{"compound": "LuS₆Y₃", "space_group": "No. 11", "method": "ML-r2SCAN meta-GGA", "effective mass of a hole (m*_h) [m₀]": 0.76}
{"compound": "S₀.₅₄Ta₀.₂₄Sb₀.₂₂ glass", "method": "ML-r²SCAN+D3", "remark": "a learned potential made the glass", "estimated E_gap (excl. tail states) [eV]": 1.86}
{"compound": "Rb3Na2Ag10Bi5Cl30", "space_group": "P-1", "method": "ML-HSE06 hybrid DFT", "estimated bandgap [eV]": 3.62}
{"compound": "Te₀.₇₇Sn₀.₂₃ glass", "method": "ML-r²SCAN+rVV10", "remark": "a learned potential made the glass", "elastic modulus [GPa]": 22.4}
{"compound": "ScNi₂/β-Ga₂O₃(100) Schottky contact", "method": "ML-r²SCAN with HSE06 band edges", "remark": "this method failed a lab check", "Schottky barrier height for electrons [eV]": 0.09}
{"compound": "AgAu4Ga", "space_group": "Imma", "system": "(101) surface", "method": "ML-r²SCAN+rVV10", "γ_surf [J/m2]": 1.08}
{"compound": "Mg₂Ni₂Sr", "space_group": "No. 139", "method": "ML-r2SCAN meta-GGA", "unscreened plasma frequency [eV]": 4.20}
{"compound": "monolayer h-BN on NbN(100)", "method": "ML-r²SCAN+rVV10", "work of separation without relaxation [J/m2]": 0.54}
{"compound": "Ba₄Fe₃V₃₀Zn₂₆", "space_group": "No. 186", "method": "ML-r2SCAN meta-GGA", "unscreened plasma frequency [eV]": 1.29}
{"compound": "In2Al3As5", "space_group": "Pc", "method": "ML-r2SCAN meta-GGA", "low-frequency dielectric constant": 11.7}
{"compound": "SrZn2SnSe4", "space_group": "I222", "system": "(001) surface", "method": "ML-r2SCAN meta-GGA", "IP [eV]": 5.21}
{"compound": "BaF₇MnV", "space_group": "No. 15", "method": "ML-r²SCAN+U+rVV10 and HSE06", "ε_inf": 2.39}